ML-r2SCAN meta-GGA gives a neutral missing Pt atom in Sc₄Pt₃Hf (R3̄m, no. 166) (Pt-rich) an E_f of 3.0 eV.

ML-r2SCAN+rVV10 gives a neutral missing Ag atom in Ag₂MgGeTe₂Se₂ (Pmn2₁, no. 31) (Ag-rich) an E_f of 0.3 eV.